Machine-learning estimates, not calculations

crystal  method  remark  work of separation [J/m²]
Al (100) [Fm-3m] grown on LaOCl (001) [P4/nmm]  surrogate r2SCAN+rVV10  this method failed a lab check: work of separation  0.31
Os (10-11) [P6$_{3}$/mmc] grown on ZnPtF$_{6}$ (01-12) [R-3]  surrogate r2SCAN+rVV10  this method failed a lab check: work of separation  1.24
BaTe$_{3}$ (100) [P-42$_{1}$m] grown on RbHoO$_{2}$ (0001) [R-3m]  surrogate r2SCAN+rVV10  -  0.37
R-3m KErTe2(10-11) on P-3m1 SrMg2As2(10-11)  surrogate r2SCAN+rVV10  -  0.53
HfW$_{2}$ (100) [Fd-3m] grown on Bi$_{2}$Ru$_{2}$O$_{7}$ (100) [Fd-3m]  surrogate r2SCAN+rVV10  -  5.45
YNi$_{2}$ (110) [Fd-3m] grown on TlF (100) [Pbcm]  surrogate r2SCAN+rVV10  this method failed a lab check: work of separation  1.18
SrAg$_{5}$ (10-10) [P6/mmm] grown on Ti$_{2}$O (01-11) [P-3m1]  surrogate r2SCAN+rVV10  -  2.15
Li (110) [Im-3m] grown on Fe$_{2}$B (001) [I4/mcm]  surrogate r2SCAN+rVV10  -  2.63
Mo$_{5}$Si$_{3}$ (110) [I4/mcm] grown on CuAlTe$_{2}$ (110) [I-42d]  surrogate r2SCAN+rVV10  this method failed a lab check: work of separation  2.22
Mo-terminated Mo$_{2}$B (001)/Ni (001) interface  surrogate r2SCAN+rVV10  this method has passed no lab check, and failed one on pairs that react  4.84
I41/a SrZnF4(001) on F-43m BeSe(100)  surrogate r2SCAN+rVV10  -  1.75
P4/mmm TaRu(101) on Fm-3m Co2FeAl(100)  surrogate r2SCAN+rVV10  -  4.72